# Output of a DFT surrogate for real and hypothetical materials

Compound	Theory	Remark	ΦBn [eV]
MoNi3/3C-SiC(110) stack	ML-r²SCAN with HSE06 band edges	this method failed a lab check	0.64
FeB4 on GaN(000-1)	ML-r²SCAN with HSE06 band edges	this method failed a lab check	0.06